Surrogate-model predictions for known or invented materials.

Formula & Functional & Unrelaxed work of separation [J/m²] \\
\hline
single-layer MoSi$_{2}$N$_{4}$/TiC(100) & ML-r²SCAN+rVV10 & 0.4 \\